These notes report only estimates from a machine-learned model of what the named methods would give, not calculations or measurements. Some random noise has been added.

Modelling the B interstitial at the interface that Ge(111) forms with PdSi (remark: an idealized interface) with ML-predicted r²SCAN, one finds that the energy of segregation (dopant at the optimal interface site minus dopant in the semiconductor) is -2.9 eV.
ML-predicted HSE06 puts the binding energy (positive if they attract) (between neutral defects) for V$_\text{As}$–Re$_\text{Al}$ in zinc-blende AlAs at about 0.7 eV.
The table lists the ML-predicted HSE06 stepwise interstitial binding energy for diamond-cubic Ge containing a single Ni interstitial attached to a cluster of four C substituted next to a vacancy (remark: all defects neutral) as 1.73 eV.
In the case of Al at a site normally held by Si located at the SiGe(100)/a-Nb₀.₉Ti₀.₁O₂.₄₅ boundary (remark: an idealized interface; a learned potential made the glass), the segregation energy per dopant atom from ML-predicted r²SCAN is -1.2 eV.
Turning to a pair made of a Mo interstitial and substitutional Zn on the Zr site (Mo(i)–Zn(Zr)) in O4SiZr (I4_1/amd), the ML-predicted HSE06 binding energy (positive if they attract) (between neutral defects) amounts to 6.88 eV.
